formula; symmetry; functional; remark; estimated bandgap [eV]
Rb2NpPu2S6; #7; ML-HSE06; -; 1.72
RbNdGeS4; #194; ML-DD-r2SCANH; 4f levels left out; 3.94
Sn2SiO4; #9; ML-HSE06; -; 2.72
K2Cu2Si2H2O7; #14; ML-HSE06; -; 3.96
Ni2CrGe; #123; ML-HSE06; -; 0.00
LiCoInF6; #102; ML-HSE06; -; 4.43
CuTl2PaS4; #10; ML-HSE06; -; 1.39
RbNbCl8O; #15; ML-evGW0; -; 5.05